Estimated by a model fitted to DFT

Formula, Symmetry, Case, Method, Remark, Result
polar orthorhombic hafnium oxide, No. 29, complex formed by interstitial oxygen and a lanthanum dopant on a hafnium site (O_i–La_Hf), surrogate HSE, shallow levels aren't counted, transition level ε(1+/1−) measured from the VBM 1.2 eV
diamond cubic Si, Fd-3m, P on Si's site next to interstitial Na, estimated HSE, shallow levels aren't counted, transition level ε(2+/0) measured from the VBM 0.84 eV
ZrO2, P42/nmc, "Ar migration by the interstitial mechanism, tetragonal, charge 0", ML-r²SCAN, -, migration barrier 1.39 eV